Estimated by a model fitted to DFT

orthorhombic TiGe₂ (111) on orthorhombic Ti₆Ge₅ (110) by ML-predicted r2SCAN+rVV10 => work of separation 3.22 J/m²
tetragonal BaS₃ (001) on tetragonal Ba₂HfS₄ (001) by ML-predicted r2SCAN+rVV10 => work of separation 0.36 J/m²
hexagonal Nb₃Se₄ (101̄0) on orthorhombic SrY₂O₄ (001) by ML-predicted r2SCAN+rVV10 (remark: this method failed a lab check: work of separation) => work of separation 1.59 J/m²
P63/mmc TiSe(10-10) on Pm-3m HoHg(100) by ML-predicted r2SCAN+rVV10 => work of separation 2.01 J/m²
Fm-3m TiN(100) on I-42d ZnGeAs2(100) by ML-predicted r2SCAN+rVV10 (remark: this method failed a lab check: work of separation) => work of separation 1.05 J/m²
lithiophosphate-type Li₃PO₄ (110) with a Ca (001) overlayer by ML-predicted r2SCAN+rVV10 (remark: this method failed a lab check: a work of adhesion's change between two substrates) => work of separation 0.66 J/m²
cubic ZrRh₃ (100) on cubic La₂Sn₂O₇ (100) by ML-predicted r2SCAN+rVV10 (remark: this method failed a lab check: work of separation) => work of separation 2.22 J/m²
tetragonal Ba₃In₂O₆ (001) on monoclinic As₂Se₃ (010) by ML-predicted r2SCAN+rVV10 => work of separation 0.42 J/m²